Compound & Method & Remark & Work of separation [J m⁻²] \\
\hline
cubic CoSi$_{2}$(111) with a hexagonal CuS(0001) overlayer & ML-r2SCAN+rVV10 & this method failed a lab check & 1.69 \\
α2-Ti$_{3}$Al(10$\bar{1}$0) with a fluorite-type PrH$_{2}$(111) overlayer & ML-r2SCAN+rVV10 & this method failed a lab check & 2.12 \\
defect chalcopyrite ZnAl$_{2}$Se$_{4}$(100) with a monoclinic MoO$_{2}$(10$\bar{1}$) overlayer & ML-r2SCAN+rVV10 & this method failed a lab check & 0.51 \\
P-3m1 Mg3Sb2(10-11) on P63mc CdS(10-10) & ML-r2SCAN+rVV10 & this method failed a lab check & 0.69 \\
CsCl-type ThTe(100) with an orthorhombic ThSe$_{2}$(100) overlayer & ML-r2SCAN+rVV10 & this method failed a lab check & 2.25 \\
P63/mmc NbSe2(0001) on P42/mnm TiO2(110), fit 2 & ML-r2SCAN+rVV10 & this method failed a lab check & 0.30 \\
C2/m TaSb2(10-1) on P63/mmc MoTe2(0001) & ML-r2SCAN+rVV10 & this method failed a lab check & 0.32 \\
hexagonal Mg(10$\bar{1}$0) with a fcc Ni(100) overlayer, lattice match 3 & ML-r2SCAN+rVV10 & this method failed a lab check & 3.19 \\
tetragonal BiOCl(001) with a cubic NiAl(110) overlayer & ML-r2SCAN+rVV10 & this method failed a lab check & 0.29 \\
rock-salt KH(110) with a tetragonal Ga$_{2}$AsP(100) [zincblende (110)] overlayer & ML-r2SCAN+rVV10 & this method failed a lab check & 1.20 \\
hexagonal LaBr$_{3}$(11$\bar{2}$0) with a cubic BAs(100) overlayer & ML-r2SCAN+rVV10 & this method failed a lab check & 0.22 \\
Pm-3m Ni3Ge(100) on Fm-3m LiCl(100) & ML-r2SCAN+rVV10 & this method failed a lab check & 0.67 \\